Ge8As7PSe32 in P-4 by ML-r2SCAN+rVV10 => bulk modulus 19 GPa
Li2MgPb2Cl8 in Pnn2, carriers: holes by ML-HSE06 with spin-orbit coupling where it matters, averaged at 300 K, over all directions => mean hole mass in HSE06 1.4 mₑ